Surrogate-model predictions

Ge migration by the interstitial mechanism in GaP (F-43m) (zinc-blende, charge 0) was studied in estimated r2SCAN, where its diffusion barrier equals 0.8 eV.

Within estimated r2SCAN, diffusing Sn interstitials, q = +1 in SiC (3C) is found to have a migration barrier of 2.98 eV.

C substituting for Sn in the first coordination shell of one Mn atom in an interstitial position in alpha-SnO (P4/nmm) was studied in ML-estimated HSE06, where its binding energy (positive if they attract) (C_Sn(+1) + Mn_i(+2) → C_Sn–Mn_i(+3)) equals 1.37 eV.

Yttrium replacing an aluminum atom next to a potassium atom at an interstitial site in α-Al2O3 was studied in surrogate HSE06 (remark: shallow levels aren't counted), where its transition level above valence band (+1/-1) equals 7.43 eV.

A complex of the vanadium interstitial and an As atom occupying a Hf lattice site in m-HfO2 was studied in surrogate DFT-HSE06 (remark: shallow levels aren't counted), where its ε(+2/+1) − E_v equals 2.77 eV.

Within estimated HSE06, the As_O-Li_Hf complex in HfZrO4 (Pc) (an ordered alloy) (remark: shallow levels aren't counted) is found to have a CBM-referenced depth of ε(+2/0) of 3.11 eV.

Within ML-HSE06, substitutional calcium on the silicon sublattice paired with substitutional indium on the silicon sublattice in diamond cubic Si (Fd-3m) (remark: shallow levels aren't counted) is found to have a transition level above valence band (+1/0) of 0.29 eV.

Within estimated HSE06, a vacancy left by a missing F atom directly beside the Zr-on-Ca substitution in CaF2 (Fm-3m) is found to have a binding energy (positive if they attract) (Zr_Ca(+2) + v_F(+1) → Zr_Ca–v_F(+3)) of -0.92 eV.

Within estimated HSE06, a complex of N on the S sublattice and a single Na atom replacing Mo at nearest-neighbour separation in 2H-MoS2 (P63/mmc) is found to have an equilibrium binding energy at mid-gap of 0.3 eV.

Diffusing Mo interstitials, q = +3 in In2O3 (Ia-3) (bixbyite) was studied in ML-r2SCAN, where its rate-limiting migration barrier equals 1.74 eV.

The Hf_Al-Si_N complex in wurtzite AlN was studied in ML-HSE06, where its energy lowering upon pairing, Hf_Al(+1) + Si_N(-1) → Hf_Al–Si_N(0) equals 0.95 eV.

Within ML-predicted HSE06, the Be_Y-F_O complex in bixbyite Y2O3 is found to have a binding energy with the Fermi level at the conduction band's bottom of 0.34 eV.

Within estimated HSE06, a complex of Ag in place of one Sr atom and Ba at a Ti site in tetragonal SrTiO3 is found to have a binding energy associated with Ag_Sr(-1) + Ba_Ti(0) → Ag_Sr–Ba_Ti(-1) of 0.86 eV.

Within surrogate r2SCAN, He(i)(0) in InP (F-43m) (zinc-blende) is found to have a migration barrier of 0.84 eV.

Within surrogate HSE06, the Br_O-W_La complex in rhombohedral LaAlO3 is found to have a defect-pair binding energy for Br_O(+1) + W_La(0) → Br_O–W_La(+1) of 0.69 eV.

Within ML-r2SCAN, vacancy-assisted Ga on Si sites (with V_Si) in NiSi2 (Fm-3m) (fluorite-type) is found to have a kinetic barrier to long-range diffusion of 1.7 eV.